# ML estimates for possibly hypothetical materials (not first-principles results)

formula	space group	system	functional	remark	(+1/0) CTL above the VBM [eV]
CaTiN2	R-3m, No. 166	N_Ca defect	ML-PBE0	further charges may be stable	0.55
RbAgSe4	P2_12_12_1, No. 19	H_i defect	ML-r2SCAN+rVV10 with HSE06 band edges	further charges may be stable	0.73
LiCl·H2O	Cmcm	interstitial Cl	ML-DD-RSH-CAM	further charges may be stable	3.64
monoclinic zirconium molybdate	C2/c, No. 15	Mo_i defect	ML-DFT-HSE06	further charges may be stable	3.59
Y2Ag3BiSe6	C2/m, No. 12	Co_Y defect	ML-DFT-HSE06	further charges may be stable	0.01
BeSi2O5	Ccc2, No. 37	Sn_Si defect	ML-DFT-HSE06	further charges may be stable	1.07
vanadium pentoxide	Pnma, No. 62	F_O defect	ML-DFT-HSE06	further charges may be stable	2.39
SbO(AsO4)	P2_12_12_1, No. 19	W_As defect	ML-DD-RSH-CAM	further charges may be stable	4.91
MgSn2F6	P-1, No. 2	v_F defect	ML-r2SCAN+rVV10 with HSE06 band edges	further charges may be stable	3.04
CALGO	I4mm, No. 107	N_O defect	ML-DFT-HSE06	further charges may be stable	1.25
Ga3AlAs4	P-43m	Si on Ga's site	ML-DD-RSH-CAM	further charges may be stable	1.82
barium antimonate	P-31m, No. 162	K_Ba defect	ML-DD-RSH-CAM	further charges may be stable	1.71
CaMgGe	Pnma, No. 62	Ca_i defect	ML-DFT-HSE06	further charges may be stable	0.27
ZnS	P3m1	F on S's site	ML-r2SCAN with HSE06 band edges	further charges may be stable	2.75
silver indium selenide	P4_2/nmc, No. 137	v_In defect	ML-r2SCAN with HSE06 band edges	further charges may be stable	0.17
sodium metavanadate	Cm, No. 8	vanadium self-interstitial	ML-r2SCAN with HSE06 band edges	further charges may be stable	3.09
ordered Hf0.25Zr0.75O2	P1, No. 1	Cl_O defect	ML-DFT-HSE06	further charges may be stable	4.93
Sn2WO4(PO4)2	Pbcn, No. 60	W_i defect	ML-r2SCAN with HSE06 band edges	further charges may be stable	4.27
gurimite (barium orthovanadate)	-	La_Ba defect	ML-r2SCAN with HSE06 band edges	further charges may be stable	4.33
Ba2Mg(BO3)2	R-3m, No. 166	La_Ba defect	ML-DD-RSH-CAM	further charges may be stable	6.78
BaZr2F10	C2/c, No. 15	Gd_Ba defect	ML-r2SCAN with HSE06 band edges	further charges may be stable; 4f levels left out	7.00
lanthanum monoxide	Fm-3m, No. 225	Cl_O defect	ML-DFT-HSE06	further charges may be stable	0.80
CaMg3SiN4	I4_1/a, No. 88	Au_Mg defect	ML-DD-RSH-CAM	further charges may be stable	1.47
LiInP2	P-42_1m, No. 113	Se_P defect	ML-DFT-HSE06	further charges may be stable	1.47
scandium phosphate	P2/c, No. 13	N_O defect	ML-r2SCAN with HSE06 band edges	further charges may be stable	1.40
SrCa2Se3	P-3m1	Er on Sr's site	ML-r2SCAN+rVV10 with HSE06 band edges	further charges may be stable; 4f levels left out	2.93
ordered Cd0.8Zn0.2S	R3m, No. 160	Dy_Zn defect	ML-r2SCAN with HSE06 band edges	further charges may be stable; 4f levels left out	2.15
cubic gadolinium pyrogermanate	-	Si_Gd defect	ML-DD-RSH-CAM	further charges may be stable	5.45
BaP10	Cmc2_1, No. 36	Si_P defect	ML-DD-RSH-CAM	further charges may be stable	0.78
RbTlGeSe3	P-4m2, No. 115	Sb_Ge defect	ML-DD-RSH-CAM	further charges may be stable	1.29
Ba3SrCa2Cd3As6	P1	interstitial Cd	ML-r2SCAN+rVV10 with HSE06 band edges	further charges may be stable	0.83
RaTeO3	P2_1/m, No. 11	v_O defect	ML-r2SCAN with HSE06 band edges	further charges may be stable	1.94